Machine-learned estimates follow: all values approximate what the named method would give, and none is a calculation or measurement. Some random noise has been added.

The ML-estimated r²SCAN value of the interface segregation energy (lowest-energy interface site minus semiconductor bulk site) for the Cu interstitial at the SiGe(110) face beneath a layer of Fe₃Si (remark: an idealized interface) is about -2.07 eV.
Question: For P on the Sn site paired with an Ag interstitial defect in rutile tin dioxide (P4_2/mnm), what is the E_bind (energy released on pairing) for neutral defects in ML-estimated HSE? Answer: 1.6 eV.
What does ML-estimated r2SCAN+rVV10 give for the relaxed work of separation (cost per unit area of detaching the film, with the impurity on the more favourable face) of the Cu(111)/X1 oxyorthosilicate-type La₂SiO₅(100) stack with 1/4 ML of Mn between the layers (remark: this method failed a lab check: a work of adhesion's change between two substrates)? 1.7 J/m^2.
ML-estimated HSE association energy (> 0 is attractive) for neutral defects for the N interstitial paired with Fe on the Si site (N_i–Fe_Si) in zinc blende Si0.5Ge0.5 (No. 216, ordered alloy phase): 1.4 eV.
As for Ga_{Ge}–Pd_{Si} in zinc-blende SiGe (F4̄3m, atomically ordered alloy), the binding energy (positive if they attract) (between neutral defects) with ML-estimated HSE comes out at 0.47 eV.
At the ML-estimated HSE level, the binding energy for neutral pair from neutral constituents (energy released on pairing) for the (Be_Al + Ta_Al) complex in rhombohedral perovskite LaAlO3 is 4.34 eV.
We report the ML-estimated HSE binding energy of the complex (neutral defects, positive if bound) for a complex of cobalt on the lanthanum site and an interstitial niobium atom in rhombohedral LaAlO3 (R-3c, no. 167) as 7.4 eV.
Using ML-estimated HSE, we find that the neutral-interstitial binding energy for diamond-cubic Ge containing interstitial N attached to a monovacancy with one Ga substituted in its first shell is about 3.76 eV.
For the sequential binding energy (energy with which the preformed neutral cluster holds one further neutral interstitial) for interstitial Cr held at the vacancy-dopant cluster Al2V in diamond-cubic Ge (Fd-3m), the ML-estimated HSE value is 2.58 eV.
